ML-r2SCAN meta-GGA predicts that B2N2Se (P21) has a rigidity modulus of 47.8 GPa.